Crystal  Space group  Theory  Result
Os2Ta4C  Fd-3m, #227  ML-r2SCAN, quasi-harmonic to first order  mean linear thermal expansion at 300 K by r2SCAN 5.4 10⁻⁶/K
Y6SbS6  R-3, #148  ML-r2SCAN meta-GGA  mean linear thermal expansion at 300 K 11.0 ppm/K
Mn4N  Cmce, #64  ML-r2SCAN meta-GGA  mean linear thermal expansion at 300 K 12.1 ppm/K
La3YMg2  P4/mmm  ML-r2SCAN, quasi-harmonic to first order  mean linear thermal expansion at 300 K by r2SCAN 12.8 10⁻⁶/K
Pd6Cu27Ga5Al6  P4/mmm, #123  ML-r2SCAN, quasi-harmonic to first order  mean linear thermal expansion at 300 K by r2SCAN 15.3 10⁻⁶/K
InNb3C  Pm-3m, #221  ML-r2SCAN, quasi-harmonic to first order  mean linear thermal expansion at 300 K by r2SCAN 5.9 10⁻⁶/K
DyReCo  Cmcm  ML-r2SCAN, quasi-harmonic to first order  mean linear thermal expansion at 300 K by r2SCAN 8.0 10⁻⁶/K
Ba3Nb5O14N  P1  ML-r2SCAN meta-GGA  mean linear thermal expansion at 300 K 8.4 ppm/K